Estimates, from a fitted model

Columns: ML-estimated band gap [electron volts]; ML-estimated thermal conductivity λ [W m⁻¹ K⁻¹]; ML-estimated shear modulus [GPa]
Ca3Al3P3N10 is 4.5 7.0 90
K0.9Rb0.1F is 10.2 3.10 16
Cs0.99K0.01EuO2 is 3.5 2.46 32
Ag4Mn(SnSe3)2 is 1.0 0.291 14
KYTe2 is 2.4 2.20 19
Cr4Ag2Te4O19 is 2.2 4.42 70
PrMn1.3Cu0.7O5 is 1.2 2.62 71
K5.7Na0.3Sn2Se7 is 2.2 0.76 8
Co2.92In0.08O4 is 1.5 9.6 77
Sr0.83Ca0.17Cu2O2 is 3.2 1.20 29
La0.47Ca0.53MnO3 is 1.3 8.7 90
RbTaMoO6 is 3.3 1.74 41
Mg2Mo2.7W0.3O8 is 1.5 5.9 76
Li2Gd0.06In1.94GeSe6 is 2.3 1.57 15
Be(NH3)2Br2 is 5.6 1.76 10
HfHgO3 is 3.3 3.22 60
Cs2SnI5.87Br0.13 is 1.3 0.405 5.1
K4TiN2Se is 2.0 1.67 12
Sn0.99P0.01Se2 is 1.2 5.1 18
Cu0.2Li0.8Ga5Se8 is 2.2 2.11 21
FeHO7V2 is 1.9 2.94 35
RbZn2BF2O3 is 6.1 2.41 20
In2La3Te7I is 1.0 0.55 20
TiGeO4 is 3.5 4.97 100
RbCdGaSe3 is 2.4 0.89 13
CsBiTe2 is 0.54 0.57 14
Ag5P(Se2Cl)2 is 2.2 0.212 9
La2Ge2S7 is 2.7 1.13 22
NiBr1.98Cl0.02 is 2.9 2.91 12
Tl3Al2AgSe6 is 1.6 0.377 12
Hg0.25Be0.75S (F-43m) is 3.3 4.41 43
SrV2NiO7 is 2.0 2.34 37